Approximate values: calculated results with some random noise added.

Approximate DFT (r2SCAN) predicts the lowest energy found relative to the nearest pair (charge +2, 3.76 Å apart) for a phosphorus-for-silicon substitution paired with a fluorine-for-oxygen substitution in sinoite (disilicon dinitride oxide) to be about -0.54 eV.
Property: migration barrier (along [1 2 -1]); system: W<sub>i</sub> migration in lanthanum aluminate (R-3c, no. 167, rhombohedral, 2+ charge state, unpaired electrons: 2) (remark: If the spin changes on the way, to 0 unpaired electrons, the barrier in r2SCAN could be as low as 1.05 eV, or lower if opposite spins part; If the spin changes on the way, to 0 unpaired electrons, the barrier in HSE06 could be as low as 1.02 eV, or lower if opposite spins part); approximate DFT (r2SCAN) value: 1.4 eV.
Next is N on O's site next to Zr on La's site in hexagonal La2O3 (P-3m1), where approximate hybrid DFT (HSE06) puts the metastable transition level above valence band (-1/-2) at about 5.3 eV.
Property: transition level above valence band (0/-1); system: a hafnium-for-silicon substitution paired with a germanium-for-silicon substitution in α-quartz silica; approximate PBE0 value: 7.3 eV.
For a system consisting of sample 17 of Si<sub>0.5</sub>Ge<sub>0.5</sub> contacted by amorphous Ti<sub>0.50</sub>(Si,Ge)0.50 with the Si atom at site 1 of plane 4 (adjacent to 2 Ge and 2 Si) replaced by Al, the approximate r2SCAN (VASP, relaxed) shift of the electron barrier is about 0.87 eV.
This section concerns vacancy-assisted diffusion of substitutional vanadium on cobalt sites in cobalt (P6<sub>3</sub>/mmc, no. 194, hcp), whose top of the highest hop in which the guest moves in approximate DFT (r2SCAN) is about 0.2 eV.
Note that the approximate r2SCAN+rVV10 with HSE06 band edges electron barrier for monolayer BiOBr supported on In(001) (remark: this method failed a lab check: a barrier's change between two contacts, against spectra) is about -0.64 eV.
